Q: What does ML-DFT (r2SCAN) give for the (001) surface plane of cesium potassium hafnium oxide CsKHfO$_{3}$ (Pnma, No. 62) (from the bulk band edges)?
A: The ionisation energy is 3.79 eV.

Task: estimate the ML-DFT (r2SCAN) result for the Ba-Sc-Zn compound Ba$_{3}$Sc$_{4}$Zn$_{4}$ (Immm, No. 71).
Answer: rigidity modulus 14.1 GPa

Q: What does ML-r2SCAN with hybrid band edges give for GaN with an a-Sc$_{0.6}$Ca$_{0.4}$O$_{1.3}$ overlayer (remark: a learned potential made the glass; this method failed a lab check)?
A: The electron injection barrier is 1.67 eV.

Task: estimate the ML-DFT (r2SCAN) result for Ni7 P1 Rh2 Sc2 (C222$_{1}$, No. 20).
Answer: ω$_{p}$ 2.75 eV

Q: What does ML-r2SCAN+rVV10 with HSE06 band edges give for the Ru(10$\bar{1}$0)–1L-ZrNCl interface (remark: this method failed a lab check)?
A: The Schottky barrier Φ$_{n}$ is 0.09 eV.

Task: estimate the ML-r2SCAN+rVV10 result for amorphous Si67B18Al15 oxide (remark: a learned potential made the glass).
Answer: Young's modulus (Y) 61 GPa

Task: estimate the ML-r2SCAN+rVV10 result for a-Li$_{2}$O–TeO$_{2}$–HfO$_{2}$ (29 mol% Li$_{2}$O, 36.1 mol% TeO$_{2}$, 34.8 mol% HfO$_{2}$) (remark: a learned potential made the glass).
Answer: Young's modulus (Y) 74 GPa

Task: estimate the ML-DFT (r2SCAN) result for the iodine–copper anti-site defect pair in Cu4 I1 (P3$_{1}$21, No. 152) (charge: 0).
Answer: E$_{f}$ (close antisite pair) 2.40 eV

Q: What does ML-hybrid DFT (HSE06) give for H1 K2 Sb1 Se4 Zn1 (P$\bar{1}$, No. 2)?
A: The estimated band gap E$_{g}$ is 2.90 eV.

Task: estimate the ML-r2SCAN+rVV10 result for ZnSe(110) on top of Zr$_{3}$GeO$_{8}$(001), lattice match 2 (remark: this method failed a lab check).
Answer: W$_{sep}$ 0.50 J m-2

Task: estimate the ML-r2SCAN+rVV10 result for the Sr-Al-Bi compound Sr$_{3}$Al$_{2}$Bi$_{4}$ (C2/c, No. 15).
Answer: estimated band gap E$_{g}$ 0.51 eV

Q: What does ML-DFT (r2SCAN) give for the strontium iron germanide SrFe$_{2}$Ge (Pmmn, No. 59) (remark: without LO-TO splitting)?
A: The top zone-centre optical mode is 286 cm-1.